Estimates, from a fitted model

compound | ML-estimated energy gap [electron-volts]
Tm₀.₉Lu₀.₁VO₄ is 3.7
Ho₂ZrS₅ is 1.5
Na₀.₇Li₀.₃CNO (space group No. 63) is 5.5
Sr₃In₂P₃.₈As₀.₂O₁₆ (space group No. 14) is 4.3
F₂Xe₀.₃Ca₀.₇ is 5.3
Cu7GeSe5Cl is 1.3
RbCeCdSe₃ is 2.3
CaMnSi₃O₈ is 5.3
Li₀.₄₃Rb₀.₅₇AsSe₂ is 1.6
Cd₀.₇₄Be₀.₂₆Te is 2.0
In₁.₉₅Gd₀.₀₅S₃ is 2.1
Cs₂Sn₂S₅ is 2.6
Sr₂NdAsO₆ is 4.4
K2PbCl6 is 3.0
Ba₂Ca₂B₄S₁₀ is 3.3
Rb₃NaMnCl₆ (space group No. 167) is 5.1
ZrTiGe₆S₃O₇ is 1.7
Y₂Te₂SO is 1.0
V₀.₉₇Au₀.₀₃AgS₃ is 0.63
FOsS is 1.3
LiYSe₂ is 2.9
P₄Se is 1.3
Sr₂CdSO₆ is 4.8
CeSbS₃ is 1.3